Estimated by a model fitted to DFT

Crystal; Space group; Case; Theory; Remark; Double acceptor level (-/2-) above Ev [eV]
3C-SiC; F-43m, #216; cobalt–vacancy complex (Co_Si–V_Si); ML-HSE06 hybrid DFT; shallow levels aren't counted; 1.94